Estimated by a model fitted to DFT

Compound & Functional & Remark & Work of separation [J/m²] \\
\hline
hexagonal nickel arsenide (10-11) grown on rhombohedral sodium lutetium sulfide (0001) & ML-predicted r2SCAN+rVV10 & this method failed a lab check: work of separation & 0.7 \\
L12 trinickel silicide (111) grown on hexagonal magnesium diboride (10-11) & ML-predicted r2SCAN+rVV10 & - & 3.6 \\
body-centered cubic sodium(110) grown on cubic TaIr3(100) & ML-predicted r2SCAN+rVV10 & - & 1.7 \\
full-Heusler Co2FeAl(111) grown on cubic iridium(100) & ML-predicted r2SCAN+rVV10 & - & 5.5 \\